Properties predicted by machine learning (not simulated directly)

When hexagonal NaNbN₂ (P6̄2m, No. 189) is calculated with ML-HSE06, the estimated band gap is 1.99 eV.
We ran ML-HSE06 on monoclinic Ga₄Sb₃As (C2, No. 5) and found that its estimated band gap is 0.87 eV.
When orthorhombic Cs₇RbAs₂F₆ (Immm, No. 71) is calculated with ML-HSE06, the estimated band gap is 0.91 eV.
We ran ML-HSE06 on monoclinic MgAl₃GeN₅ (Pm, No. 6) and found that its estimated band gap is 4.39 eV.
When Na2InBi5 (I4/mmm) is calculated with ML-HSE06, the estimated band gap is 0.00 eV.
We ran ML-DD-RSH-CAM with spin-orbit coupling on tetragonal Zn₂GeSiSb₄ (I4̄, No. 82) and found that its estimated band gap is 0.51 eV.
We ran ML-HSE06 on Pb3CaCl8 (Pmn21) and found that its estimated band gap is 4.52 eV.
When trigonal NaMgMoF₆ (P3̄1c, No. 163) is calculated with ML-HSE06, the estimated band gap is 4.70 eV.
We ran ML-HSE06 on triclinic Al₇SbTe₁₆O₄₄ (P1, No. 1) and found that its estimated band gap is 3.92 eV.
We ran ML-HSE06 on monoclinic Ge₃TeSe₂ (Cm, No. 8) and found that its estimated band gap is 0.51 eV.
When orthorhombic Cs₂CrI₂Cl₂ (Cmce, No. 64) is calculated with ML-HSE06, the estimated band gap is 2.43 eV.
When orthorhombic ScMgRu (Cmcm, No. 63) is calculated with ML-HSE06, the estimated band gap is 0.00 eV.
When trigonal BaLiIrO₆ (P3̄1c, No. 163) is calculated with ML-HSE06, the estimated band gap is 1.61 eV.
We ran ML-HSE06 on triclinic InTh₃V₈O₂₄ (P1, No. 1) and found that its estimated band gap is 2.33 eV.
We ran ML-HSE06 on rhombohedral Rb₂SrO₂ (R3̄m, No. 166) and found that its estimated band gap is 2.78 eV.
When TiRu2P3 (P21/m) is calculated with ML-HSE06, the estimated band gap is 0.00 eV.